largely disordered CaZr on amorphous ZrO2; ML-r²SCAN (remark: a learned potential made the glass; this method failed a lab check); effective gate work function φm,eff 3.52 eV
Cs3HI2 (Pmmm); ML-r²SCAN+rVV10; valence-band hole effective mass 5.9 m_e
Sn(101)/monolayer ZrSe₃; ML-r²SCAN+rVV10; unrelaxed work of adhesion 0.73 J/m²
tetragonal Y₂Ag₂O₂TeS (P4mm, #99); ML-r²SCAN; static relative permittivity 22.4